Estimates, from a fitted model

The ML-estimated highest Raman-active frequency characteristic of AlHo3B7 is 967 cm⁻¹.
The ML-estimated Debye temperature characteristic of MgRbAsO4 is 253 K.
The ML-estimated highest Raman-active frequency characteristic of AgDy2As3 is 192 cm⁻¹.
The ML-estimated fundamental gap characteristic of CrCu(SnS3)2 is 1.0 electron volts.
The ML-estimated static dielectric constant ε_s characteristic of Cd(NbO3)2 is 28.2.
The ML-estimated Debye temperature characteristic of SrK2O2 is 336 K.
The ML-estimated volume per atom characteristic of InTe6Y3 is 32.2 Å^3.
The ML-estimated highest Raman-active frequency characteristic of YbSI is 272 cm⁻¹.
The ML-estimated fundamental gap characteristic of BaPO3 is 7.4 electron volts.
The ML-estimated highest Raman-active frequency characteristic of Ba4MoN4Cl2 is 732 cm⁻¹.
The ML-estimated volume per atom characteristic of Rb3Si4GeAl3 is 26.7 Å^3.
The ML-estimated refraction index characteristic of Ti2Pb5Si3O15 is 2.17.
The ML-estimated unit-cell parameter a characteristic of V3P2O9 (P4bm, #100) is 5.77 Å.
The ML-estimated Debye temperature characteristic of Cu2SrGeTe4 is 191 K.
The ML-estimated highest Raman-active frequency characteristic of GeO is 568 cm⁻¹.
The ML-estimated fundamental gap characteristic of AgEuO2 is 1.7 electron volts.